Surrogate-model predictions

## Pt(110) (Fm-3m) on an YF3(010) (Pnma) substrate
ML-predicted r2SCAN+rVV10 results
remark: this method failed a lab check: work of separation
ideal work of separation: 0.46 J m-2